Q: What does ML-r²SCAN with HSE06 band edges give for a K atom occupying a Ba lattice site (K_Ba) in Ba3CaSb2O9 (#194) (at the chemical potential limit most favorable to the defect) (remark: further charges may be stable)?
A: The defect formation enthalpy with the Fermi energy at midgap is -0.34 eV.